Approximate values from a learned model (not first-principles results)

Crystal & Method & Remark & Work of adhesion [J/m2] \\
\hline
stack of two NiS monolayers & ML-r2SCAN+rVV10 & this method failed a lab check & 0.454 \\
stack of two NiI$_{2}$ monolayers & ML-r2SCAN+rVV10 & this method failed a lab check & 0.228 \\